compound, method, remark, electron Schottky barrier [eV]
ZrRu on InGaP2(110), ML-r²SCAN with HSE06 band edges, this method failed a lab check, 0.7